Learned estimates of DFT results for known or invented materials (not calculations).

Calculations on K₃NaSrH₆ (R3̄c) with ML-r²SCAN yield an electron effective mass of 0.76 m0.
With ML-r2SCAN+rVV10, we obtain for C₉H₁₈ClNO₂ (P2₁) an electron effective mass of 4.7 m0.
With ML-r2SCAN+rVV10, we obtain for O (Amm2) an electron effective mass of 1.97 m0.
Calculations on SrCaMgTi₃O₉ (C2) with ML-r2SCAN+rVV10, without spin-orbit coupling, over all directions yield an electron effective mass of 1.15 m0.
Calculations on HfMn₃O₈ (P6₃mc) with ML-r2SCAN+U yield an electron effective mass of 3.1 m0.
With ML-r2SCAN+rVV10, we obtain for CH₆MnN₁₀ (P2₁/c) an electron effective mass of 6.4 m0.
Calculations on NaLi₃(NO₃)₄ (R32) with ML-r²SCAN yield an electron effective mass of 3.5 m0.
Calculations on NiPtSe₂Br₂ (P3̄m1) with ML-r2SCAN+rVV10 yield an electron effective mass of 0.71 m0.
With ML-r²SCAN, we obtain for Y₂Hf₂Ga₄O₁₃ (P1̄) an electron effective mass of 0.43 m0.
With ML-r2SCAN+U, we obtain for Nd₃YNi₄B₂₀O₄₀ (R3̄) an electron effective mass of 37 m0.
Calculations on Ba3Ge2HfO9 (P63/mmc) with ML-r2SCAN+U yield an electron effective mass of 0.45 m0.
With ML-r²SCAN, we obtain for Sr7Mn2Ga4P10 (C2/c) an electron effective mass of 1.00 m0.
With ML-r²SCAN, we obtain for K3AgF6 (P21/c) an electron effective mass of 15.1 m0.
Calculations on Y₂AgCrS₄ (Fddd) with ML-r2SCAN+rVV10 yield an electron effective mass of 1.13 m0.
With ML-r²SCAN, we obtain for BaMn₃GePb₃Se₄O₈ (Cc) an electron effective mass of 0.82 m0.
With ML-r2SCAN+rVV10, we obtain for calcium bromide iodide (Cc) an electron effective mass of 0.96 m0.